| Crystal | Space group | Theory | Integrated molar absorption coefficient of the strongest IR band [km/mol] |
|---|---|---|---|
| orthorhombic magnesium hafnium oxide (Mg2HfO4) | Imma | ML-r²SCAN | 1172 |
| orthorhombic barium beryllium telluride (Ba2BeTe3) | Cmc2_1 | ML-r2SCAN+rVV10 and r2SCAN | 338 |